Formula; Space group; Functional; Fröhlich coupling constant α for holes
Nb2CaBaO7; Immm; ML-r2SCAN; 5.2